Within ML-r²SCAN with HSE06 band edges, N on S's site in LaCuTeS in P21/c (remark: further charges may be stable) is found to have a (0/-) CTL above the VBM of 0.0 eV.
Within ML-DFT-HSE06, the point defect F$_\text{O}$ in corundum-type Mg$_{4}$Nb$_{2}$O$_{9}$ (remark: further charges may be stable) is found to have a (0/-) CTL above the VBM of 4.7 eV.
Within ML-r²SCAN with HSE06 band edges, Mn on Tl's site in TlLaSe2 in P63/mmc (remark: further charges may be stable) is found to have a (0/-) CTL above the VBM of 1.4 eV.
The point defect As$_\text{S}$ in monoclinic barium hexathiodiphosphate(IV) in No. 14 was studied in ML-r²SCAN+rVV10 with HSE06 band edges (remark: further charges may be stable), where its (0/-) CTL above the VBM equals 1.9 eV.